These calculated values have been blurred a little, so none is exact

crystal; space group; case; functional; remark; result
cubic silicon carbide (SiC); F4̄3m, no. 216; migration of the Fe interstitial, 3C, +2 charge state; approximate HSE06; "At the highest saddle the closed shell isn't the lowest electronic state; If the spin changes on the way, to 4 unpaired electrons, the barrier in r2SCAN could be as low as 2.76 eV; If the spin changes on the way, to 4 unpaired electrons, the barrier in HSE06 could be as low as 2.55 eV; If the spin changes on the way, to 2 unpaired electrons, the barrier in r2SCAN in the smaller cell could be as low as 2.86 eV"; 3D migration energy barrier E_m 3.49 eV
tetragonal titania (TiO₂); P4₂/mnm, no. 136; migration of the Ru interstitial, rutile, +4 charge state, unpaired electrons: 2; approximate HSE06; r2SCAN's barrier changed by -0.53 eV from the smaller supercell to the larger, so it may not be converged in the cell's size; migration energy in the (0 0 1) plane 1.98 eV
gallium(III) nitride (GaN); -; migration of the In interstitial, +1 charge state; approximate r²SCAN; In r2SCAN a form with the displaced host atom further from the guest, or the host further rearranged, lies up to 0.2 eV below the lowest compact form; migration energy in the (0 0 1) plane 1.72 eV
ZnO; P63mc; Au migration by the interstitial mechanism, wurtzite, charge +1; approximate r²SCAN; -; 3D migration energy barrier E_m 0.79 eV
rhombohedral yttrium oxyfluoride (YOF); R3̄m, no. 166; migration of the Ti interstitial, rhombohedral, +2 charge state, unpaired electrons: 2; approximate HSE06; "1 of the search's elastic bands or relaxations gave no result, which could hide a lower path; r2SCAN's barrier changed by +0.44 eV from the smaller supercell to the larger, so it may not be converged in the cell's size; In r2SCAN the search met a form with two or more host atoms on other elements' sites, 3.8 eV under the path's top"; migration energy in the (0 0 1) plane 4.21 eV
tetragonal stannous oxide (SnO); P4/nmm, no. 129; migration of the Cr interstitial, tetragonal, neutral, unpaired electrons: 2; approximate HSE06; "At the lowest form or the saddle a carrier is only weakly bound, and spreads over much of the supercell; If the spin changes on the way, to 4 unpaired electrons, the barrier in r2SCAN in the smaller cell could be as low as 1.52 eV"; migration energy in the (0 0 1) plane 1.74 eV
trigonal lanthana (La₂O₃); P3̄m1, no. 164; migration of the P interstitial, hexagonal, +5 charge state; approximate r²SCAN; The lowest form's or the saddle's largest moves, in the smaller cell and then in HSE06, add up to over 0.8 Å, so HSE06's value is less sure; migration energy in the (0 0 1) plane 2.52 eV
monoclinic aluminum oxide (Al₂O₃); C2/m, no. 12; migration of the C interstitial, θ-phase, -2 charge state; approximate r²SCAN; -; energy barrier for migration along [0 1 0] 1.18 eV
tetragonal hafnium orthosilicate (HfSiO₄); I4₁/amd, no. 141; diffusion of O-site F via O vacancies, zircon-type, +3 charge state; approximate HSE06; "The guest and the vacancy have formal charges of one sign, so they may repel, and be kept together only by the definition; The r2SCAN search in 324 sites also met a path whose top is at only about 1.7 eV"; 3D migration energy barrier E_m 2.94 eV
orthorhombic titanium disilicide (TiSi₂); Fddd, no. 70; diffusion of Si-site Ge via Si vacancies, C54; approximate r²SCAN; -; energy barrier for migration along [3 1̄ 0] 0.87 eV
cadmium telluride (CdTe); -; migration of the Fe interstitial, +2 charge state, unpaired electrons: 4; approximate r²SCAN; The search reached its limit of time before it had tried every likely hop, so a lower path is likelier than usual; 3D migration energy barrier E_m 0.21 eV
monoclinic zirconium dioxide (ZrO₂); P2₁/c, no. 14; migration of the Ar interstitial, monoclinic, neutral; approximate r²SCAN; -; migration energy in the (1 0 0) plane 2.18 eV
hexagonal tungsten disulphide (WS₂); P6₃/mmc, no. 194; diffusion of S-site Se via S vacancies, bulk 2H, neutral; approximate r²SCAN; "At the highest saddle the closed shell isn't the lowest electronic state; If the spin changes on the way, to 2 unpaired electrons, the barrier in r2SCAN could be as low as 3.18 eV; If the spin changes on the way, to 2 unpaired electrons, the barrier in HSE06 could be as low as 3.23 eV"; migration energy in the (0 0 1) plane 3.16 eV
SrTiO3; I4/mcm; Au migration by the interstitial mechanism, tetragonal, charge +3; approximate HSE06; r2SCAN's barrier changed by -0.31 eV from the smaller supercell to the larger, so it may not be converged in the cell's size; 3D migration energy barrier E_m 2.63 eV
zinc(II) selenide (ZnSe); -; migration of the Mg interstitial, +2 charge state; approximate r²SCAN; -; 3D migration energy barrier E_m 0.69 eV
monoclinic hafnia (HfO₂); P2₁/c, no. 14; diffusion of Hf-site Ti via Hf vacancies, monoclinic, -4 charge state; approximate r²SCAN; -; energy barrier for migration along [0 0 1] 2.31 eV
silicon (Si); -; migration of the Mn interstitial, neutral, unpaired electrons: 3; approximate r²SCAN; The lowest form's or the saddle's largest moves, in the smaller cell and then in HSE06, add up to over 0.8 Å, so HSE06's value is less sure; 3D migration energy barrier E_m 1.05 eV
indium(III) phosphide (InP); -; diffusion of In-site Al via In vacancies, -3 charge state; approximate HSE06; -; 3D migration energy barrier E_m 2.74 eV
hexagonal tungsten diselenide (WSe₂); P6₃/mmc, no. 194; migration of the Mn interstitial, bulk 2H, +2 charge state, unpaired electrons: 5; approximate HSE06; -; migration energy in the (0 0 1) plane 1.13 eV
MgO; Fm-3m; Cl migration by the interstitial mechanism, rock-salt, charge -1; approximate HSE06; -; 3D migration energy barrier E_m 1.06 eV
cubic boron arsenide (BAs); F4̄3m, no. 216; migration of the O interstitial, zinc-blende, neutral; approximate r²SCAN; -; 3D migration energy barrier E_m 2.77 eV
cubic carbon (C); Fd3̄m, no. 227; migration of the F interstitial, diamond-cubic, -1 charge state; approximate r²SCAN; "r2SCAN's barrier changed by -0.70 eV from the smaller supercell to the larger, so it may not be converged in the cell's size; At the highest saddle the closed shell isn't the lowest electronic state"; 3D migration energy barrier E_m 1.18 eV
cubic indium(III) oxide (In₂O₃); Ia3̄, no. 206; diffusion of In-site Sc via In vacancies, bixbyite, -3 charge state; approximate HSE06; -; 3D migration energy barrier E_m 2.2 eV
LiTaO3; R3c; W migration by the interstitial mechanism, rhombohedral, charge +6; approximate r²SCAN; "In r2SCAN a form with the displaced host atom further from the guest, or the host further rearranged, lies up to 0.2 eV below the lowest compact form; In r2SCAN the search met a form with two or more host atoms on other elements' sites, 3.4 eV under the path's top; The lowest form's or the saddle's largest moves, in the smaller cell and then in HSE06, add up to over 0.8 Å, so HSE06's value is less sure"; 3D migration energy barrier E_m 4.8 eV